monoclinic Ca2(SeO3)(SeO4) (C2/m) / ML-DFT-r2SCAN / hole effective mass 4.5 m_e
monoclinic Sc2TlSe2Br3 (C2/m) / ML-r²SCAN+rVV10 / hole effective mass 0.71 m_e
rhombohedral KNa2PF6 (R3) / ML-DFT-r2SCAN / hole effective mass 18.6 m_e
K2AgF5 (P4/mmm) / ML-DFT-r2SCAN / hole effective mass 1.25 m_e
orthorhombic NaSb5O13 (Cmcm) / ML-DFT-r2SCAN / hole effective mass 4.3 m_e
trigonal barium cobalt tantalum oxide (Ba3CoTa2O9) (P-3m1) / ML-r²SCAN+U / hole effective mass 5.0 m_e
orthorhombic rubidium indium iodide (RbIn2I3) (Immm) / ML-r²SCAN+rVV10 / hole effective mass 0.46 m_e
triclinic K7Sc2TaBi2Te10S2 (P-1) / ML-r²SCAN+rVV10 / hole effective mass 0.96 m_e